Estimated by a model fitted to DFT

estimated r²SCAN+rVV10 run on TaN(10-10) (P-6m2) on a CuAu-type NbIr(101) substrate finished: work of interfacial separation = 3.2 J/m2